| compound | method | remark | result |
|---|---|---|---|
| glassy Ga–Sb–Se–S (5 at.% Ga, 23 at.% Sb, 44 at.% Se and 28 at.% S) | ML-hybrid DFT (HSE06) | a learned potential made the glass | estimated gap without tail states 1.6 eV |
| amorphous Ta43Mg39Al18 oxide | ML-DFT (r2SCAN) | a learned potential made the glass | estimated bandgap with tail states 3.9 eV |
| amorphous La38Si36Sc26 oxynitride with 21% N | ML-hybrid DFT (HSE06) | a learned potential made the glass | estimated bandgap with tail states 4.2 eV |
| glassy AsSe (atomic ratio As:Se = 40:60) | ML-r²SCAN+D3 | a learned potential made the glass | estimated gap without tail states 1.7 eV |
| glassy Si-La-Sc-O-N (cation ratio Si:La:Sc = 84:11:5, N/(N+O) = 0.34) | ML-hybrid DFT (HSE06) | a learned potential made the glass | estimated bandgap with tail states 4.4 eV |
| glassy Ge–S (55 at.% Ge and 45 at.% S) | ML-r²SCAN+D3 | a learned potential made the glass | estimated gap without tail states 1.5 eV |
| amorphous As37Ge9Se54 | ML-r²SCAN+D3 | a learned potential made the glass | estimated gap without tail states 1.7 eV |
| glassy Si–As–Se–S (6 at.% Si, 24 at.% As, 13 at.% Se and 57 at.% S) | ML-hybrid DFT (HSE06) | a learned potential made the glass | estimated gap without tail states 2.8 eV |
| glassy LaSiAlOx (La:Si:Al = 54:35:11) | ML-DFT (r2SCAN) | a learned potential made the glass | estimated bandgap with tail states 4.4 eV |
| amorphous Si59Sr35Al6 oxide | ML-DFT (r2SCAN) | a learned potential made the glass | estimated bandgap with tail states 4.3 eV |
| amorphous Si15N45Te40 | ML-r²SCAN+D3 | a learned potential made the glass | estimated gap without tail states 1.4 eV |
| glassy Ge–Si–Te–Se (28 at.% Ge, 16 at.% Si, 34 at.% Te and 22 at.% Se) | ML-r²SCAN+D3 | a learned potential made the glass | estimated gap without tail states 1.3 eV |
| glassy Si-Ta-Al-O-N (cation ratio Si:Ta:Al = 58:23:19, N/(N+O) = 0.38) | ML-DFT (r2SCAN) | a learned potential made the glass | estimated bandgap with tail states 2.5 eV |
| glassy As–Te–Se–S (21 at.% As, 12 at.% Te, 49 at.% Se and 18 at.% S) | ML-hybrid DFT (HSE06) | a learned potential made the glass | estimated gap without tail states 2.0 eV |
| glassy SiAlSrOx (Si:Al:Sr = 55:27:18) | ML-DFT (r2SCAN) | a learned potential made the glass | estimated bandgap with tail states 4.5 eV |
| glassy Sb–S (6 at.% Sb and 94 at.% S) | ML-r²SCAN+D3 | a learned potential made the glass | estimated gap without tail states 2.2 eV |